Machine-learning estimates, not calculations

film of Ti3AlN(110) [Pm-3m] on Pt2Si(100) [I4/mmm] / estimated r2SCAN+rVV10 / work of separation (WoS) 4.8 J/m^2